Surrogate-model predictions

TaNi₂ (001) (I4/mmm) deposited on BaTiO₃ (100) (P4mm)
functional: ML-estimated r²SCAN+rVV10
remark: this method failed a lab check: work of separation
work of separation: 2.24 J/m²

Th (111) (Fm-3m) deposited on Pd₁₃Te₃ (111) (Fd-3m)
functional: ML-estimated r²SCAN+rVV10
work of separation: 4.15 J/m²

LaB₆ (111) (Pm-3m) deposited on MgAl₂C₂ (0001) (P-3m1)
functional: ML-estimated r²SCAN+rVV10
remark: this method failed a lab check: work of separation
work of separation: 1.15 J/m²

NiSi (111) with a La (001) overlayer
functional: ML-estimated r²SCAN+rVV10
remark: this method has passed no lab check, and failed one on pairs that react
work of separation: 2.92 J/m²

Mg₂GeO₄ (110) (Fd-3m) deposited on AlInAs₂ (100) (P-4m2) [zincblende (110)]
functional: ML-estimated r²SCAN+rVV10
work of separation: 2.27 J/m²

Li₂S (110) (Fm-3m) deposited on CaHCl (001) (P4/nmm)
functional: ML-estimated r²SCAN+rVV10
work of separation: 0.42 J/m²

HfSiS (001) (P4/nmm) deposited on CaTiO₃ (010) (Pnma)
functional: ML-estimated r²SCAN+rVV10
remark: this method failed a lab check: work of separation
work of separation: 0.46 J/m²

MoB₂ (01-12) (R-3m) deposited on Ba₂SnO₄ (001) (I4/mmm)
functional: ML-estimated r²SCAN+rVV10
remark: this method failed a lab check: work of separation
work of separation: 1.12 J/m²

BaMg₂As₂ (0001) (P-3m1) deposited on GaAs (111)B (F-43m)
functional: ML-estimated r²SCAN+rVV10
work of separation: 1.2 J/m²

HfRu (110) (Pm-3m) deposited on Co₂MnSi (110) (Fm-3m)
functional: ML-estimated r²SCAN+rVV10
work of separation: 4.43 J/m²

Pd(111) on Na2O(110) (antifluorite structure)
functional: ML-estimated r²SCAN+rVV10
remark: this method failed a lab check: a work of adhesion's change between two substrates
work of separation: 1.24 J/m²

WSi₂ (110) (I4/mmm) deposited on Cs₂Se₃ (110) (Cmc2₁)
functional: ML-estimated r²SCAN+rVV10
remark: this method failed a lab check: work of separation
work of separation: 1.1 J/m²

Pnma SrRuO3(100) on Fd-3m LaRu2(110)
functional: ML-estimated r²SCAN+rVV10
work of separation: 3.46 J/m²

NbN (100) (Fm-3m) deposited on BAsO₄ (100) (I-4)
functional: ML-estimated r²SCAN+rVV10
remark: this method failed a lab check: work of separation
work of separation: 1.07 J/m²

MoO₂ (001) (P4₂/mnm) deposited on ZrSiSe (001) (P4/nmm)
functional: ML-estimated r²SCAN+rVV10
work of separation: 1.25 J/m²

SrMg₂Bi₂ (0001) (P-3m1) deposited on BaSrTi₂O₆ (110) (I4mm) [perovskite (100)]
functional: ML-estimated r²SCAN+rVV10
work of separation: 1.39 J/m²